- Lu2MoO6 (P2/c), (10-1) surface, from the bulk band edges: ML-HSE06 hybrid DFT ionisation energy 8.17 eV
- tetragonal YBaTe2F (P4/mmm, no. 123): ML-HSE06 hybrid DFT predicted energy band gap 1.37 eV
- Cd$_2$Mg$_2$TeSe$_3$ (No. 5), (101) slab: ML-r2SCAN+rVV10 ionisation energy 6.10 eV
- Al2IrRu2O10 (P321): ML-DFT (PBEsol) formation enthalpy -1.65 eV/atom
- GaPt$_{14}$Mn (No. 38): ML-r2SCAN meta-GGA free-carrier plasma frequency 4.17 eV
- LaInO3/SrZrO3 on KTa0.75Nb0.25O3(001): an ML model of a dielectric-dependent hybrid with spin–orbit coupling (remark: this method failed a lab check) band offset CBM(second layer) − CBM(first layer) 0.26 eV
- monoclinic Ga$_2$S$_3$(010) grown on cubic LaAlO$_3$(110): ML-r2SCAN+rVV10 (remark: this method failed a lab check) work per unit area to separate the interface into two free surfaces 1.19 J/m²
- CuSr$_2$SiI (No. 194): ML-r2SCAN meta-GGA formation enthalpy -0.91 eV/atom
- TlFr$_3$S$_3$ (No. 14): ML-HSE06 hybrid DFT high-frequency dielectric constant 4.01
- crystalline Mn on amorphous ZrO2: ML-r2SCAN meta-GGA (remark: a learned potential made the glass) work of adhesion W$_{ad}$ for rigid separation 2.95 J/m²
- PtNiSbO$_6$ (No. 102): ML-HSE06 hybrid DFT predicted energy band gap 0.33 eV
- Ca$_2$BO$_3$Br (No. 14): ML-r2SCAN meta-GGA high-frequency dielectric constant 2.98
- 43.8HfO2–35.4SiO2–16.7ZrO2–4.2Y2O3 glass (mol%): ML-r2SCAN meta-GGA (remark: a learned potential made the glass) static relative permittivity 13.0
- Rh$_2$AuYSb$_2$ (No. 31): ML-r2SCAN meta-GGA predicted energy band gap 0.00 eV
- SrCaTaF2 (I4mm): ML-r2SCAN meta-GGA free-carrier plasma frequency 3.28 eV
- ZnAg$_2$GeTe$_2$Se$_2$ (No. 5): ML-r2SCAN+rVV10 hole effective mass 0.53 m₀